Calculated results with some random noise added

{"formula": "ferroelectric orthorhombic HfO2", "case": "magnesium-tantalum pair (Mg_Hf–Ta_Hf)", "xc": "approximate HSE06", "remark": "some electrons of Mg_Hf–Ta_Hf(-5) may be the host's own; Mg_Hf–Ta_Hf(-5) may not be converged", "(2-/5-) CTL below the CBM [eV]": 0.05}
{"formula": "beta-Ga2O3", "case": "nitrogen-titanium pair (N_O–Ti_Ga)", "xc": "approximate HSE06", "donor ionization energy (1+/0) [eV]": 1.93}